Estimates, from a fitted model

# ML-estimated E_g [electron-volts]; ML-estimated compression modulus [GPa]; ML-estimated thermal conductivity [W m⁻¹ K⁻¹]
Ca2.92Ba0.08Fe2O5Br2: 2.05, 73, 4.56
Ge0.969Ga0.026Ru0.0009Mo0.0041O2: 4.64, 94, 16.5
V0.0044ZnO0.9956: 3.28, 142, 34.0
Ag1.5Li1.5P: 1.18, 54, 2.65
KEuGeO4: 3.31, 73, 3.77
RbLi2PS4: 3.73, 26.7, 1.41
CuGa0.8Fe0.2Se2: 1.49, 64, 2.92
Ag3SbS4: 1.47, 41.0, 0.487
Ag3SBr0.94Cl0.06 (Pm-3m): 1.09, 44.5, 0.323
GaSmTe3: 0.69, 38.2, 0.85
Li2S0.97O0.03: 4.35, 41.4, 9.4
Cs3In2Br9 (P-3m1): 3.58, 11.9, 0.440
AgCsGa2S4: 2.82, 32.4, 0.82
KO6Se0.01Te1.99Y: 3.74, 35.5, 1.39
Cu4Ni0.95Fe0.05Si2S7 (C2): 1.39, 81, 1.87
Hf0.51Ti0.49Se2: 0.32, 39.2, 2.75
KMg0.4Be0.6Bi: 0.21, 25.8, 2.61
CsBiBr4: 2.83, 10.5, 0.256
Cs4BiAs2.9Ge0.1Se7: 1.15, 16.4, 0.356
Zr2N2O (P63/mmc): 3.04, 209, 9.0
Be3Al1.92La0.08Ge6O18: 6.45, 150, 6.4
Gd3NbO7: 3.96, 132, 0.99
K2Ga2Nb2S9: 2.10, 23.6, 1.31
FeSb2Te4Br: 0.55, 24.2, 0.86
Cd0.94Mg0.06Te: 1.64, 41.1, 2.65
TlNb2PS10: 1.69, 20.5, 1.18
CuY0.6Cr0.4O2: 3.04, 137, 3.66
Cu0.96Zn0.96O0.96N0.12: 1.88, 121, 2.86
K2Tl4Hg3Ge4S14: 2.35, 25.2, 0.453
La3InGe0.375Si0.125S7: 2.57, 60, 0.94
TiSeO: 0.51, 51, 4.20
Pr1.6Sb0.4Cl2F11O2: 4.02, 19.4, 0.97